Estimated by a model fitted to DFT

Formula, Theory, Remark, Interfacial work of separation [J/m2]
P4/nmm HfSiS(001) on Pm-3m CoGa(110), ML-estimated r²SCAN+rVV10, -, 0.89
TaN (11-20) (P-6m2)/ScPd3 (110) (Pm-3m) interface, ML-estimated r²SCAN+rVV10, -, 3.6
Ta(110) on SiC(110) (zinc blende structure), ML-estimated r²SCAN+rVV10, this method failed its lab check, 4.07
SrTl (111) (Pm-3m)/V (111) (Im-3m) interface, ML-estimated r²SCAN+rVV10, -, 2.41
Mo5Ge3 (101) (I4/mcm)/ScPd3 (111) (Pm-3m) interface, ML-estimated r²SCAN+rVV10, -, 3.39
R-3m NaTlO2(10-14) on Fm-3m CdO(100), ML-estimated r²SCAN+rVV10, -, 1.49
P6/mmm ZrB2(11-20) on C2/m TaAs2(20-1), ML-estimated r²SCAN+rVV10, -, 2.41
BeAl2O4 (010) (Pnma)/Ca4As2O (001) (I4/mmm) interface, ML-estimated r²SCAN+rVV10, -, 1.55